Approximate values from a learned model for real and hypothetical materials:

We ran ML-DFT-r2SCAN on InAl2P3 in Cc (at 300 K) and found that its monoisotopic lattice thermal conductivity is 24.7 W m⁻¹ K⁻¹.

When Ca2 Cl6 Ni1 in I-42d is calculated with ML-DFT-r2SCAN, the average LTC at 300 K excluding isotope scattering, from r2SCAN Boltzmann transport calculations is 0.79 W m⁻¹ K⁻¹.

When Tb4Ga2Te9 in P21/c is calculated with ML-DFT-r2SCAN, the average LTC at 300 K excluding isotope scattering, from r2SCAN Boltzmann transport calculations is 0.61 W m⁻¹ K⁻¹.

We ran ML-DFT-r2SCAN on As2 Ca3 Mg2 Te2 in R-3m (at a temperature of 300 K) and found that its monoisotopic lattice thermal conductivity is 4.2 W m⁻¹ K⁻¹.

When BaNaAsO4 in Cmcm (at 300 K) is calculated with ML-DFT-r2SCAN, the monoisotopic lattice thermal conductivity is 1.78 W m⁻¹ K⁻¹.

We ran ML-DFT-r2SCAN on Au1 Cd2 S4 Sb1 in Cmcm and found that its average LTC at 300 K excluding isotope scattering, from r2SCAN Boltzmann transport calculations is 0.74 W m⁻¹ K⁻¹.

When N2 S1 in F-43m (at a temperature of 300 K) is calculated with ML-DFT-r2SCAN, the monoisotopic lattice thermal conductivity is 28.9 W m⁻¹ K⁻¹.

When C10H4S4 in C2221 (at a temperature of 300 K) is calculated with ML-r2SCAN+rVV10, the monoisotopic lattice thermal conductivity is 2.28 W m⁻¹ K⁻¹.

We ran ML-r2SCAN+rVV10 on In2 P2 Te1 Zn1 in Pmn21 and found that its average LTC at 300 K excluding isotope scattering, from r2SCAN Boltzmann transport calculations is 13.7 W m⁻¹ K⁻¹.

When lanthanum fluoride selenide (LaSeF) in P63/mmc is calculated with ML-DFT-r2SCAN, the average LTC at 300 K excluding isotope scattering, from r2SCAN Boltzmann transport calculations is 5.0 W m⁻¹ K⁻¹.

We ran ML-r2SCAN+rVV10 on Mg2 Pb2 Po1 S2 Te1 in P1 (temperature: 300) and found that its average LTC at 300 K excluding isotope scattering, from r2SCAN Boltzmann transport calculations is 1.10 W m⁻¹ K⁻¹.

When Ca2 Nd1 O6 Sb1 in P21/c (at a temperature of 300 K) is calculated with ML-DFT-r2SCAN, the monoisotopic lattice thermal conductivity is 2.56 W m⁻¹ K⁻¹.

When K3Sr3Al4Sn3O15 in P-1 (at 300 K) is calculated with ML-DFT-r2SCAN, the monoisotopic lattice thermal conductivity is 2.28 W m⁻¹ K⁻¹.

We ran ML-DFT-r2SCAN on In2 K1 Na1 S4 in R-3m (at a temperature of 300 K) and found that its monoisotopic lattice thermal conductivity is 2.88 W m⁻¹ K⁻¹.

When Mn2 O7 P1 V1 in Cm (at a temperature of 300 K) is calculated with ML-r2SCAN+U, the monoisotopic lattice thermal conductivity is 2.69 W m⁻¹ K⁻¹.

We ran ML-DFT-r2SCAN on Ba2Mg5Ga4F22 in P212121 (at 300 K) and found that its monoisotopic lattice thermal conductivity is 1.25 W m⁻¹ K⁻¹.

We ran ML-r2SCAN+rVV10 on ZnIn2Te4 in Cccm and found that its average LTC at 300 K excluding isotope scattering, from r2SCAN Boltzmann transport calculations is 2.70 W m⁻¹ K⁻¹.

We ran ML-r2SCAN+rVV10 on LiNbSeS in P63mc (at 300 K) and found that its monoisotopic lattice thermal conductivity is 12.3 W m⁻¹ K⁻¹.

When Bi2 Hf1 Mn1 O6 in I41/amd (at a temperature of 300 K) is calculated with ML-r2SCAN+U, the monoisotopic lattice thermal conductivity is 2.23 W m⁻¹ K⁻¹.

We ran ML-r2SCAN+rVV10 on Cd3 Hg1 Te4 in P-43m and found that its average LTC at 300 K excluding isotope scattering, from r2SCAN Boltzmann transport calculations is 1.27 W m⁻¹ K⁻¹.

When rubidium niobate (RbNbO3) in Amm2 (at a temperature of 300 K) is calculated with ML-DFT-r2SCAN, the monoisotopic lattice thermal conductivity is 5.6 W m⁻¹ K⁻¹.

We ran ML-DFT-r2SCAN on Co1 O3 Pd1 in R-3 (at a temperature of 300 K) and found that its monoisotopic lattice thermal conductivity is 19.7 W m⁻¹ K⁻¹.

When Mg1 S3 Sb1 Tl1 in P21/m (at a temperature of 300 K) is calculated with ML-r2SCAN+rVV10, the monoisotopic lattice thermal conductivity is 0.91 W m⁻¹ K⁻¹.

When I3 In1 O9 Sc2 Sr6 in C2/m is calculated with ML-r2SCAN+rVV10, the average LTC at 300 K excluding isotope scattering, from r2SCAN Boltzmann transport calculations is 2.72 W m⁻¹ K⁻¹.

We ran ML-DFT-r2SCAN on C6 Dy2 La4 O21 in P-1 (temperature: 300) and found that its average LTC at 300 K excluding isotope scattering, from r2SCAN Boltzmann transport calculations is 1.66 W m⁻¹ K⁻¹.

We ran ML-DFT-r2SCAN on Ag2 S3 Se1 Y2 in C2 and found that its average LTC at 300 K excluding isotope scattering, from r2SCAN Boltzmann transport calculations is 0.81 W m⁻¹ K⁻¹.

We ran ML-DFT-r2SCAN on Ba6 O20 Pd3 Pt2 Sr4 in I4/mmm (at a temperature of 300 K) and found that its monoisotopic lattice thermal conductivity is 2.15 W m⁻¹ K⁻¹.

We ran ML-r2SCAN+rVV10 on lead(IV) sulfide (PbS2) in P-3m1 (at a temperature of 300 K) and found that its monoisotopic lattice thermal conductivity is 4.7 W m⁻¹ K⁻¹.

We ran ML-DFT-r2SCAN on Ag2 Al1 Ga1 O4 in R-3m (temperature: 300) and found that its average LTC at 300 K excluding isotope scattering, from r2SCAN Boltzmann transport calculations is 29.3 W m⁻¹ K⁻¹.

When SrTb2O4 in Pnma (at 300 K) is calculated with ML-DFT-r2SCAN, the monoisotopic lattice thermal conductivity is 3.8 W m⁻¹ K⁻¹.

When S2 Te1 Zn3 in P31 (temperature: 300) is calculated with ML-r2SCAN+rVV10, the average LTC at 300 K excluding isotope scattering, from r2SCAN Boltzmann transport calculations is 11.7 W m⁻¹ K⁻¹.

When SnSiSe3 in C2/m (at 300 K) is calculated with ML-r2SCAN+rVV10, the monoisotopic lattice thermal conductivity is 1.64 W m⁻¹ K⁻¹.